Output of a DFT surrogate for materials that may not exist (not first-principles results):

When a neutral Ca vacancy defect in Ca3C18F2 (space group Cm) (Ca-rich) is calculated with ML-r2SCAN+rVV10, the energy of formation is 2.73 eV.

When O dissolved in Ni at 800 K is calculated with ML-r2SCAN, the ΔG_seg (bulk → GB) is -1.28 eV.

When Mg2Sn3O8 (space group P63mc) is calculated with ML-r2SCANh (remark: without LO-TO splitting), the highest Γ-point phonon frequency is 690 cm^-1.

We ran ML-r2SCAN+rVV10 with HSE06 band edges on P-3m1 Ba3MgNb2O9(0001) on P-43m Cu3TaSe4(110) and found that its band offset VBM(film) − VBM(substrate) is -1.35 eV.

We ran ML-r2SCAN+U on YCu4Co3O12 (space group Im-3) and found that its bulk modulus B0 is 230 GPa.

We ran ML-r2SCAN+rVV10 on BiNbI10 (space group P-1) and found that its hole mass is 1.72 m₀.

We ran ML-r2SCAN+U, without spin-orbit coupling, over all directions on Ac2NiPtO6 (space group C2/c) and found that its electron effective mass m* is 1.44 m₀.

We ran ML-r2SCAN on IrSn(110) surface (space group Pm-3m) and found that its electron work function is 4.60 eV.

We ran ML-r2SCAN+rVV10 on SrCdSiSeS3 (space group P-4m2) and found that its predicted energy band gap is 2.46 eV.

We ran ML-r2SCAN on PdSiO2 (space group P63/mmc) and found that its resistivity ρ at 300 K is 9.3 μΩ-cm.

When Zr on Bi's site in CaBi6V4O20 (space group P-1) (in the growth that favours it most) is calculated with ML-r2SCAN with HSE06 band edges (remark: further charges may be stable), the E_form (EF at midgap) is 0.39 eV.

We ran ML-r2SCAN+rVV10 on monolayer Sb2Te3 on Td-MoTe2 and found that its unrelaxed W_sep is 0.27 J/m2.

We ran ML-r2SCAN+U on Mn2GeF8 (space group C2/m) and found that its electron effective mass m* is 0.59 m₀.

We ran ML-r2SCAN+rVV10 on Rb3AlSb2 (space group Ibam) and found that its electron effective mass m* is 0.221 m₀.

When Sr2InF7 (space group Pnma) is calculated with ML-HSE06, the predicted energy band gap is 7.23 eV.

When amorphous Si0.12Se0.88 is calculated with ML-r2SCAN+D3 (remark: a learned potential made the glass), the energy of formation (E_form) is -0.08 eV atom⁻¹.